Surrogate-model predictions

Compound	Symmetry	Case	Theory	Result
4H-silicon carbide	P6$_{3}$mc	$\mathrm{Cl_{Si}}$–$\mathrm{Pt_{C}}$ pair	ML-HSE	binding energy (energy cost of separating the pair) for ($\mathrm{Cl_{Si}}$-$\mathrm{Pt_{C}}$) (q = +2) formed from $\mathrm{Cl_{Si}}$ (q = +1) + $\mathrm{Pt_{C}}$ (q = +1) 2.11 eV
monoclinic hafnium oxide	-	$\mathrm{P_{Hf}}$–$\mathrm{Zr_{Hf}}$ pair	ML-HSE	binding energy (energy cost of separating the pair) for ($\mathrm{P_{Hf}}$-$\mathrm{Zr_{Hf}}$) (q = +1) formed from $\mathrm{P_{Hf}}$ (q = +1) + $\mathrm{Zr_{Hf}}$ (q = 0) 0.07 eV